1. Ca₃BiSb [Pmmn], (107)-oriented surface, from the bulk band edges: ML-DFT-r2SCAN ionization energy 3.44 eV
2. Pd₃Ge₇ [Im3̄m], (321)-oriented surface: ML-DFT-r2SCAN surface energy 0.60 J/m2
3. In(101)/B-terminated Mo₂B(001) (CuAl2 structure) stack: ML-r2SCAN+rVV10 (remark: this method failed a lab check) work of separation 1.98 J/m²
4. Cu₃GeSe₄ [I4̄2m]: ML-r2SCAN+rVV10, from the Fermi surface mean plasma frequency 3.06 eV
5. NiScAlS₄ [P2/m], (001)-oriented surface: ML-r2SCAN+rVV10 surface energy 0.26 J/m2
6. MgS₁₋ₓTeₓ (x = 0.0625)–In₀.₅₆₂₅Al₀.₂₅Ga₀.₁₈₇₅P heterointerface grown on GaAs(110): ML-HSE06 + SOC (remark: this method failed a lab check) hole barrier from the first layer into the second -1.30 eV
7. Mn₂Ga₂Te₃S [Pmc2₁]: ML-HSE06+D3 estimated band gap 1.49 eV
8. Ba₂CaAl₂S₆ [C2/m]: ML-DFT-r2SCAN (remark: without LO-TO splitting) top optical phonon 497 cm-1
9. V₃Ge–GaAs(001) interface: ML-r2SCAN with HSE06 band edges (remark: this method failed a lab check) electron barrier 0.72 eV
10. MnCo₂InN [P3̄m1], (101̄1)-oriented surface: ML-DFT-r2SCAN adsorption energy of F by r2SCAN -0.88 eV
11. 1L-Bi₂Se₃ on a Pd(110) electrode: ML-r2SCAN+rVV10 unrelaxed work of separation 2.29 J/m²
12. Ta2O5 [C2/c], Cl on O's site, in the growth that favours it most: ML-r2SCAN with HSE06 band edges (remark: further charges may be stable) formation energy with Fermi level in mid gap 0.00 eV